Surrogate-model predictions for real and hypothetical materials.

Calculations on amorphous Hf0.56Al0.44O1.78 with ML-r²SCAN+rVV10 (remark: a learned potential made the glass) yield a formation energy E_f of -3.53 eV atom⁻¹.
Calculations on amorphous La0.27Te0.26Ta0.24Hf0.23O1.985 with ML-r²SCAN+rVV10 (remark: a learned potential made the glass) yield a formation energy E_f of -2.90 eV atom⁻¹.